film of cubic MgAu(110) on tetragonal NiF₂(100) | ML-r2SCAN+rVV10 (remark: this method failed a lab check) | interfacial work of separation 1.25 J/m^2
C2/m MgMoO4(110) on P42/mnm SnO2(100) | ML-r2SCAN+rVV10 (remark: this method failed a lab check) | interfacial work of separation 0.76 J/m^2
C2/m Ta2Te3(20-1) on F-43m MgSe(110) | ML-r2SCAN+rVV10 (remark: this method failed a lab check) | interfacial work of separation 0.22 J/m^2
film of cubic BaMoO₃(111) on orthorhombic Ca₂SnO₄(010) | ML-r2SCAN+rVV10 (remark: this method failed a lab check) | interfacial work of separation 3.10 J/m^2
Fd-3m Si(110) on Imm2 Cu2SnTe3(010) | ML-r2SCAN+rVV10 (remark: this method failed a lab check) | interfacial work of separation 1.46 J/m^2
film of loellingite FeAs₂(101) on palmierite-type Ba₃V₂O₈(0001) | ML-r2SCAN+rVV10 (remark: this method failed a lab check) | interfacial work of separation 0.50 J/m^2
film of layered perovskite Ca₃Ti₂O₇(100) on hexagonal WSe₂(0001) | ML-r2SCAN+rVV10 (remark: this method failed a lab check) | interfacial work of separation 0.39 J/m^2
film of hexagonal YSi₂(101̄1) on rhombohedral SrCN₂(011̄2) | ML-r2SCAN+rVV10 (remark: this method failed a lab check) | interfacial work of separation 0.62 J/m^2
film of D8m W₅Si₃(101) on trigonal BaMg₂P₂(0001) | ML-r2SCAN+rVV10 (remark: this method failed a lab check) | interfacial work of separation 1.92 J/m^2
film of cubic CdTe(110) on hexagonal PtSb(101̄0) | ML-r2SCAN+rVV10 (remark: this method failed a lab check) | interfacial work of separation 0.64 J/m^2
film of cubic AcH₂(111) on cubic FeCo(110) | ML-r2SCAN+rVV10 (remark: this method failed a lab check) | interfacial work of separation 2.27 J/m^2
film of tetragonal Sn(101) on cubic LiBr(100) | ML-r2SCAN+rVV10 (remark: this method failed a lab check) | interfacial work of separation 0.26 J/m^2